ML estimates for real and hypothetical materials:

## a-Si16Ga12Se72
ML-HSE06 hybrid DFT results
remark: a learned potential made the glass
predicted electronic band gap ignoring tail states: 2.29 eV

## amorphous Ge80Ti11La9 oxynitride with 37% N
ML-HSE06 hybrid DFT results
remark: a learned potential made the glass
predicted band gap (tail states included): 3.34 eV

## a-Sb13Al6Te74Se7
ML-HSE06 hybrid DFT results
remark: a learned potential made the glass
predicted electronic band gap ignoring tail states: 1.20 eV

## amorphous Si83Y14Ti3 oxide
ML-r2SCAN meta-GGA results
remark: a learned potential made the glass
predicted band gap (tail states included): 4.02 eV

## amorphous As oxynitride with 28% N
ML-r2SCAN meta-GGA results
remark: a learned potential made the glass
predicted band gap (tail states included): 2.41 eV

## amorphous Si72Ta22Sc6 oxynitride with 39% N
ML-HSE06 hybrid DFT results
remark: a learned potential made the glass
predicted band gap (tail states included): 3.40 eV

## a-Si0.74Al0.22Sc0.04O1.314N0.371
ML-HSE06 hybrid DFT results
remark: a learned potential made the glass
predicted band gap (tail states included): 4.62 eV

## amorphous 70MgO–18.9SiO2–7.2Al2O3–3.9Ta2O5 (mol%)
ML-r2SCAN meta-GGA results
remark: a learned potential made the glass
predicted band gap (tail states included): 4.01 eV

## a-As37Ge10Se53
ML-HSE06 hybrid DFT results
remark: a learned potential made the glass
predicted electronic band gap ignoring tail states: 2.17 eV

## a-Ge61Te39
ML-r²SCAN+D3 results
remark: a learned potential made the glass
predicted electronic band gap ignoring tail states: 1.03 eV

## amorphous Si51Sr27Y14La8 oxide
ML-HSE06 hybrid DFT results
remark: a learned potential made the glass
predicted band gap (tail states included): 5.55 eV

## a-Al0.62Si0.31Ta0.07O1.386N0.226
ML-HSE06 hybrid DFT results
remark: a learned potential made the glass
predicted band gap (tail states included): 4.47 eV